Crystal; Space group; Case; Theory; Heat-capacity-weighted anharmonic phonon linewidth as a percentage of frequency
rhombohedral InFrTe2; R3, No. 146; at 300 K; ML-r2SCAN+rVV10; 5.02
tetragonal In2Sr5O8; I4/mmm, No. 139; at 300 K; ML-DFT (r2SCAN); 5.46
monoclinic WZnCa2O6; P2_1/c, No. 14; at 300 K; ML-DFT (r2SCAN); 3.08
Ta2Co2AlSb; I-42d; at 300 K; ML-DFT (r2SCAN); 0.43
K4Be5Hg5As8; Cmcm; at 300 K; ML-r2SCAN+rVV10; 4.27
tetragonal BiFe2LuCl12; P4_2/m, No. 84; at 300 K; ML-r2SCAN+U; 5.61
trigonal PdNa2SeO6; P-31c, No. 163; at 300 K; ML-DFT (r2SCAN); 1.34
CaTh3O4F6; Fm-3m; at 300 K; ML-DFT (r2SCAN); 2.95
monoclinic RbKCO3; P2_1/m, No. 11; at 300 K; ML-DFT (r2SCAN); 7.90
BaCa2O3; Pnma; at 300 K; ML-DFT (r2SCAN); 3.28
cubic Mn3CaO4F6; Fm-3m, No. 225; at 300 K; ML-DFT (r2SCAN); 1.91
monoclinic Cd3Be5Te5Se2O; P2_1, No. 4; at 300 K; ML-r2SCAN+rVV10; 1.33
monoclinic SbGaCr2S6; P2_1/m, No. 11; at 300 K; ML-DFT (r2SCAN); 1.03
Na4AlCr3O8; R-3m; at 300 K; ML-r2SCAN+U; 0.89
tetragonal Pd4SeCl7; P-4c2, No. 116; at 300 K; ML-DFT (r2SCAN); 1.75
cubic Be3CdSe4; P-43m, No. 215; at 300 K; ML-DFT (r2SCAN); 0.68